# Output of a DFT surrogate for known or invented materials (not simulated directly)

ML-r²SCAN run on orthorhombic Sr2PdPtZn (Imm2, orthorhombic) finished: predicted Eg (with SOC) = 0.00 eV
ML-r²SCAN run on tetragonal Zn3Pt12Sn (P4/mmm, tetragonal) finished: predicted Eg (with SOC) = 0.00 eV
ML-HSE06 run on orthorhombic RbAgCl2 (Cmcm, orthorhombic) finished: predicted Eg (with SOC) = 3.59 eV
ML-r²SCAN run on CrCu2Au6 (C2/m) finished: predicted Eg (with SOC) = 0.00 eV
ML-r²SCAN run on rhombohedral BaGe3 (R-3m, rhombohedral) finished: predicted Eg (with SOC) = 0.00 eV
ML-GW (G0W0 from r²SCAN) run on LuPaO4 (C2/m) finished: predicted Eg (with SOC) = 4.83 eV
ML-HSE06 run on monoclinic K2HgThSe4 (P2/m, monoclinic) finished: predicted Eg (with SOC) = 1.63 eV
ML-r²SCAN run on RuN (P63/mmc) finished: predicted Eg (with SOC) = 0.00 eV
ML-r²SCAN run on tetragonal HfTaWB2 (P4_2/mnm, tetragonal) finished: predicted Eg (with SOC) = 0.00 eV
ML-r²SCAN+rVV10 run on K2AgSbS4 (P21/c) finished: predicted Eg (with SOC) = 1.72 eV
ML-r²SCANh run on rhombohedral SrHg3Zr4Te12 (R3, rhombohedral) finished: predicted Eg (with SOC) = 1.14 eV
ML-HSE06 run on tetragonal TlAgCd2As2S6 (I-42m, tetragonal) finished: predicted Eg (with SOC) = 2.30 eV
ML-r²SCAN run on quasi-skutterudite Sr3Ir4Sn13 finished: predicted Eg (with SOC) = 0.00 eV
ML-r²SCAN run on rhombohedral AuRh4Zn2Sn (R-3m, rhombohedral) finished: predicted Eg (with SOC) = 0.00 eV
ML-r²SCAN run on monoclinic Mg2Ag3Sn (P2/m, monoclinic) finished: predicted Eg (with SOC) = 0.00 eV
ML-HSE06 run on tetragonal CuHfWO6 (P4_2nm, tetragonal) finished: predicted Eg (with SOC) = 3.26 eV
ML-r²SCAN run on orthorhombic Na3Li2UMnSbS7 (C222, orthorhombic) finished: predicted Eg (with SOC) = 0.36 eV
ML-r²SCANh run on monoclinic KRb2Y3H24N12 (P2, monoclinic) finished: predicted Eg (with SOC) = 4.05 eV
ML-r²SCAN run on cubic Ba3CaTi4O12 (Im-3m, cubic) finished: predicted Eg (with SOC) = 2.18 eV
ML-r²SCAN+rVV10 run on La4SI5 (C2/m) finished: predicted Eg (with SOC) = 0.00 eV
ML-r²SCAN+U run on trigonal TlCe2Br6 (P-31m, trigonal) finished: predicted Eg (with SOC) = 0.04 eV
ML-HSE06 run on rhombohedral ScNb3(PO4)6 (R3, rhombohedral) finished: predicted Eg (with SOC) = 4.64 eV
ML-r²SCAN run on orthorhombic Ba6Cu3O (Cmc2_1, orthorhombic) finished: predicted Eg (with SOC) = 0.00 eV
ML-HSE06 run on rhombohedral sodium bismuth titanate (NaBiTi2O6) (R3, rhombohedral) finished: predicted Eg (with SOC) = 3.60 eV
ML-HSE06 run on rhombohedral Pb8Y6OCl32 (R-3, rhombohedral) finished: predicted Eg (with SOC) = 4.31 eV
ML-r²SCAN run on tetragonal Y3CrCu12 (P4/mmm, tetragonal) finished: predicted Eg (with SOC) = 0.00 eV
ML-r²SCAN run on orthorhombic Sc3AlSe6 (Cmc2_1, orthorhombic) finished: predicted Eg (with SOC) = 1.55 eV
ML-HSE06 run on orthorhombic FrInPo (Pmma, orthorhombic) finished: predicted Eg (with SOC) = 0.31 eV
ML-r²SCAN run on hexagonal Cr2MoB6 (P6/mmm, hexagonal) finished: predicted Eg (with SOC) = 0.00 eV
ML-r²SCAN run on monoclinic Hf10Zr2Cr5S20 (C2/m, monoclinic) finished: predicted Eg (with SOC) = 0.00 eV
ML-r²SCANh run on CePuGa2Sb2O12 (P-421m) finished: predicted Eg (with SOC) = 2.21 eV
ML-r²SCAN+rVV10 run on triclinic Co2NiIr3Se18 (P-1, triclinic) finished: predicted Eg (with SOC) = 0.00 eV